# Properties predicted by machine learning for possibly hypothetical materials

With ML-r2SCAN+rVV10 with HSE06 band edges, we obtain for the Zr(0001)/LiNbO₃(112̄0) interface an electron barrier of 0.7 eV. Calculations on the β-Al₀.₇₅In₀.₂₅GaO₃/β-Al₀.₅In₀.₅GaO₃ interface, coherently strained to (001)-oriented β-Al₀.₂₅Ga₁.₇₅O₃ with an ML model of a dielectric-dependent hybrid+SOC (remark: this method failed a lab check) yield an electron barrier from the first layer into the second of -0.5 eV. With ML-r2SCAN and HSE06, we obtain for CaAgF₆ (space group P1̄) an electronic permittivity of 3.4. With ML-DFT-r2SCAN, we obtain for the (311) Ru₂MnAl surface (space group Fm3̄m) a surface energy of 3.0 J/m². With ML-r2SCAN+rVV10 with HSE06 band edges, we obtain for the hexagonal YSi₂(101̄0)/hexagonal AlN(0001)A contact, lattice match 3 (remark: this method failed a lab check) an electron barrier of 2.3 eV. Calculations on HoGa₃₁O₄₈ (space group P1) with ML-DFT-r2SCAN (remark: 4f levels left out) yield a predicted band gap of 3.1 eV. Calculations on LaOsCl (space group P3̄m1) with ML-r2SCAN+rVV10 yield a predicted band gap of 0.0 eV. With ML-r2SCAN+rVV10 with HSE06 band edges, we obtain for the tetragonal TaP(001)/orthorhombic perovskite CaMnO₃(100) contact (remark: this method failed a lab check) an electron barrier of -0.2 eV. With ML-DFT-r2SCAN, we obtain for the (100) surface of Zr4NiAs (space group P4/mcc) a surface energy of 1.8 J/m². With ML-r2SCAN with HSE06 band edges, we obtain for the AuAl₂–Si(100) interface (remark: this method failed a lab check) an electron barrier of 0.7 eV. With ML-r2SCAN with HSE06's shift, we obtain for a-Al₀.₄₆Hf₀.₃₂Ta₀.₂₂O₁.₈₈ (remark: a learned potential made the glass; this method failed a lab check) a predicted Tauc gap of 5.0 eV. Calculations on Y₂Ru₂Sn₂C (space group C2/m) with ML-DFT-r2SCAN yield a plasma frequency of 3.2 eV. Calculations on Ba3Rh2MnO9 (space group P-3m1) with ML-r2SCAN+U yield a shear modulus of 85 GPa. With ML-r2SCAN+rVV10, we obtain for a-Hf₀.₆₇Al₀.₂₂Mg₀.₁₁O₁.₇₈ (remark: a learned potential made the glass) a formation energy of -3.6 eV/atom. With ML-r2SCAN+rVV10 with HSE06 band edges, we obtain for the Nb(110)/LaInO₃(001) interface an electron barrier of 0.7 eV. Calculations on ordered Cs₀.₅Rb₀.₅In₂GaF₆ (space group I4₁md) with ML-DFT-r2SCAN yield a hole mass of 3.2 m_e. Calculations on tetragonal spinel V₂ZnO₄ with ML-r2SCAN+U yield a formation energy of -2.3 eV per atom. Calculations on CaSi2O5 (space group Pnma) with ML-r2SCAN+rVV10 yield a mean electron effective mass of 0.5 electron masses. Calculations on the orthorhombic VB(111)/orthorhombic Cs₂S₃(110) contact with ML-r2SCAN+rVV10 with HSE06 band edges (remark: this method failed a lab check) yield an electron barrier of 1.9 eV. With ML-DFT-r2SCAN, we obtain for the (110) CaCo₅Zn₇ surface (space group Imm2) a surface energy of 1.4 J/m². With ML-DFT-r2SCAN, we obtain for Gd3InSi (space group I4/mcm) a predicted band gap of 0.0 eV. Calculations on Tl₂Pt(IO₃)₆ (space group R3̄) with ML-DFT-HSE06 yield a predicted band gap of 3.6 eV. With ML-HSE06+SOC, we obtain for the In₀.₄₃₇₅Al₀.₅₆₂₅As₀.₈₇₅P₀.₁₂₅/InAs interface, coherently strained to (110)-oriented InP (remark: this method failed a lab check) a hole barrier from the first layer into the second of -0.5 eV. Calculations on a-Ge₆Te₉₄ with ML-r2SCAN+rVV10 (remark: a learned potential made the glass) yield a formation energy of 0.1 eV/atom.